Neural-network predictions for possibly hypothetical materials (not calculations)

Formula	Symmetry	Case	Method	Remark	Result
Ge4S3Te	No. 160	-	ML-r²SCAN+rVV10	-	average linear thermal expansion coefficient at room temperature 12.9 ×10⁻⁶ K⁻¹
Na16Zr3Ag2As2S20	P-1	-	ML-HSE	-	high-frequency relative permittivity 4.53
C8H20F6N4O6TcRh2	No. 2	-	ML-r²SCAN+rVV10	-	hole effective mass 24.1 m_0
monolayer HfSe2 on Mo(111)	-	-	ML-r²SCAN+rVV10 with HSE06 band edges	this method failed a lab check	n-type Schottky barrier height 0.21 eV
Au7Ba3	No. 12	-	ML-r²SCAN, quasi-harmonic to first order	-	r2SCAN-calculated average linear thermal expansivity at room temperature 18.3 ×10⁻⁶ K⁻¹
CrCuMgTe3	No. 12	-	ML-r²SCAN+rVV10	-	intraband plasma frequency 0.97 eV
IrNb3	No. 221	-	ML-r²SCAN+rVV10	-	E_f -0.42 eV/atom
amorphous SiO2/HfO2 with a mixed-oxide dipole layer (50% Li, 50% P)	-	-	ML-r²SCAN	a learned potential made the glass; this method failed a lab check; the HfO2 is largely crystalline	ΔV_T -0.735 V
V2Ga5 on Si(001), with segregated Y	-	-	ML-r²SCAN with HSE06 band edges	this method failed a lab check	n-type Schottky barrier height 0.34 eV
C6Hf7Mo	No. 38	-	ML-OFR2	-	estimated band gap 0.00 eV
In7P5Te3	R3m	(01-15) surface	ML-r²SCAN+rVV10	-	E_surf 0.67 J m⁻²
cubic ScAl3(100) grown on chalcopyrite MgGeAs2(001)	-	-	ML-r²SCAN+rVV10	this method failed a lab check	work of separation 1.86 J m⁻²
amorphous Si–Ba–B–O–N (19.4 at.% Si, 13.8 at.% Ba, 9.9 at.% B, 35.2 at.% O and 21.6 at.% N)	-	-	ML-r²SCAN+rVV10	a learned potential made the glass	ΔE_form -2.30 eV/atom
(0001)-oriented Rh4SbTe3 surface	No. 194	-	ML-GGA-PBEsol	-	E_surf 0.76 J m⁻²
amorphous Zr66Ta17Ca6Si11	-	-	ML-r²SCAN	a learned potential made the glass	ΔE_form -0.03 eV/atom
Ba5(BO3)3Cl	C2221	-	ML-r²SCAN	-	shear elastic modulus 23.1 GPa
Cs5F6Fr	No. 12	-	ML-r²SCAN	-	hole effective mass 2.92 m_0
Ca3Cu4Ga2Pd6	No. 139	-	ML-r²SCAN	-	plasma energy ħω_p (r2SCAN) 4.24 eV
amorphous As19Sb21Se26Te34	-	-	ML-r²SCAN	a learned potential made the glass	ε(0) 28.7
face-centered cubic gold	-	dilute Sb impurity	ML-r²SCAN	-	solution energy relative to the elemental solute 0.60 eV
Be2(LaO3)(OH)·H2O	P1	-	ML-HSE06 with spin-orbit coupling	-	estimated band gap 6.14 eV
perovskite YScO3(100)/cubic antiperovskite Ca3PN(110)	-	-	ML-r²SCAN+rVV10 with HSE06 band edges	-	VBO (YScO3 relative to Ca3PN) -4.23 eV
AuCaPd4Sc2	No. 166	-	ML-r²SCAN	-	intraband plasma frequency 4.63 eV
Ca4MgO5	I4/m	-	ML-r²SCAN	-	B_0 123 GPa